Rough figures, taken from calculations and perturbed at random

crystal; space group; case; method; remark; result
2H-MoS2; P63/mmc; complex of substitutional Se on the S site and substitutional P on the S site at nearest-neighbour separation; approximate HSE06; P_S–Se_S(-1) has its parts in two layers; binding energy (attraction positive) for P_S(-1) + Se_S(0) → P_S–Se_S(-1) -0.15 eV
bulk 2H-WS2; -; O_S-Re_W pair; approximate HSE06; the donor level of Re_W is probably too deep; binding energy of the neutral pair 0.23 eV